Machine-learning estimates, not calculations

Crystal; Space group; Case; Theory; Remark; Result
C; Fd-3m; 1NN complex of the Li interstitial with S at a site normally held by C; ML-predicted HSE06; shallow levels aren't counted; +1/0 level, VBM-referenced 3.59 eV
wurtzite GaN; -; interstitial Ga next to interstitial H; surrogate HSE06; shallow levels aren't counted; +2/0 level, VBM-referenced 2.55 eV
4H-SiC; P63mc; Sn on Si's site next to interstitial vanadium (V, which isn't a vacancy); ML-estimated HSE06; shallow levels aren't counted; (2+/3+) defect level above the top of the valence band 0.54 eV
2H-WS2; -; extra, interstitial lithium atom beside barium substituting for tungsten; surrogate HSE06; shallow levels aren't counted; transition level above valence band (+1/0) 0.13 eV
polar orthorhombic HfO2; -; Br_O-P_Hf complex; ML-estimated HSE06; shallow levels aren't counted; E(-2/-4) − E_VBM 5.46 eV
B3 AlAs; -; Hf_Al-P_Al complex; ML-HSE06; shallow levels aren't counted; position of the +1/0 level above the VBM 1.84 eV
C-type Y2O3; -; Na interstitial beside substitutional Zn on the Y sublattice; surrogate HSE06; shallow levels aren't counted; +1/0 level, VBM-referenced 0.81 eV
bulk hexagonal BN; -; substitutional chlorine on the nitrogen sublattice paired with oxygen at a nitrogen site; ML-estimated HSE06; shallow levels aren't counted; +1/0 level, VBM-referenced 4.37 eV
zircon-type HfSiO4; -; Be_Hf-Zr_Si complex; estimated HSE06; shallow levels aren't counted; transition level above valence band (+1/0) 0.64 eV
cubic Sc2O3; -; nearest-neighbor pair of Sn substituting for Sc and a Si_Sc substitution; ML-HSE06; shallow levels aren't counted; transition level above valence band (+2/0) 4.02 eV
zinc-blende GaAs; -; Nb replacing a Ga atom next to Si in place of one Ga atom; ML-estimated HSE06; shallow levels aren't counted; E(+2/+1) − E_VBM 0.4 eV
molybdenite (MoS2); P63/mmc; Na_Mo-Zr_Mo pair; estimated HSE06; shallow levels aren't counted; transition level above valence band (-1/-2) 0.23 eV
bixbyite In2O3; -; Ca_In substitutional defect paired with the Ti_In substitutional defect at nearest-neighbour distance; ML-HSE06; shallow levels aren't counted; location of ε(+1/0) above the valence band edge 0.37 eV
beta-Ga2O3; C2/m; F interstitial directly beside one Cl atom in place of a host O atom; ML-HSE06; shallow levels aren't counted; +2/+1 thermodynamic level (from VBM) 0.34 eV
hexagonal La2O3; P-3m1; As on O's site next to Y on La's site; surrogate HSE06; shallow levels aren't counted; 0/-1 thermodynamic level (from VBM) 2.68 eV
CaF2; Fm-3m; O on F's site next to interstitial Co; ML-estimated HSE06; shallow levels aren't counted; transition level above valence band (+1/0) 4.63 eV